## a-Ni-Sr-P-Si (35 at.% Sr, 15 at.% P and 9 at.% Si, balance Ni)
ML-r2SCAN results
remark: a learned potential made the glass
density: 4.64 g cm⁻³

## non-crystalline Se-Ge-As (29 at.% Ge and 17 at.% As, balance Se)
an ML model of a learned potential results
density: 4.30 g cm⁻³